Estimated by a model fitted to DFT

ML-HSE06 gives Ta(i) [+5] in TiO2 (anatase) a migration energy of 2.17 eV.

ML-estimated r2SCAN gives Ti migration by the interstitial mechanism in MgO in Fm-3m (rock-salt, charge +3) a migration barrier of 1.67 eV.

ML-estimated r2SCAN predicts that the 0 state of mobile interstitial Be in InGaAs2 (ordered zinc-blende) has a migration barrier of 0.82 eV.

ML-r2SCAN predicts that the Pd interstitial in the +1 charge state in β-Si3N4 has a migration barrier of 0.29 eV.

ML-predicted r2SCAN gives S on interstitial sites, q = +2 in cuprite Cu2O a diffusion barrier of 0.74 eV.

surrogate r2SCAN predicts that vacancy-assisted Mo on Ga sites (with V_Ga) in the 0 charge state in GaN in P63mc (wurtzite) has a migration barrier of 2.91 eV.

estimated r2SCAN predicts that S interstitial carrying total charge 0 in Y3Al5O12 in Ia-3d (garnet) has a migration energy of 0.85 eV.

ML-predicted HSE06 gives Br migration by the interstitial mechanism in Sc2O3 in Ia-3 (bixbyite, charge -1) a migration barrier of 1.63 eV.

estimated r2SCAN gives Cl_Si with a neighbouring V_Si, q = +1 in 3C-SiC a diffusion barrier of 5.49 eV.

ML-r2SCAN gives W migration by the interstitial mechanism in GeO2 in P3121 (α-quartz, charge +6) a kinetic barrier to long-range diffusion of 1.68 eV.

ML-estimated r2SCAN gives Mg_Ti + V_Ti complex in TiC in Fm-3m (rock-salt) a rate-limiting migration barrier of 4.48 eV.

estimated r2SCAN predicts that the interstitial Ta atom with charge +4 in In2O3 in Ia-3 (bixbyite) has an energy barrier for diffusion (excluding formation) of 1.73 eV.